Machine-learning estimates for known or invented materials (not simulated directly).

At the ML-r2SCAN on a learned potential's paths level, Os migration by the interstitial mechanism in LiTaOsSn (F-43m) (path: the easiest) shows a migration barrier of 1.10 eV.